Machine-learning estimates, not calculations

According to ML-predicted HSE06, Be on Al's site next to Hf on Al's site in α-Al2O3 (remark: shallow levels aren't counted) has a -1/-2 level relative to the VBM of 7.75 eV.
According to surrogate HSE06, one Cu atom in an interstitial position and F at a site normally held by O side by side in baddeleyite-type HfO2 (remark: shallow levels aren't counted) has a E(+2/0) − E_VBM of 4.49 eV.
At the estimated HSE06 level, the Al_C-Pd_C complex in 4H-SiC (P63mc) (remark: shallow levels aren't counted) shows an energy of the +1/0 transition above the valence band top of 1.31 eV.
At the estimated HSE06 level, C on Ga's site next to interstitial C in wurtzite GaN (remark: shallow levels aren't counted) shows a E(+1/0) − E_VBM of 2.53 eV.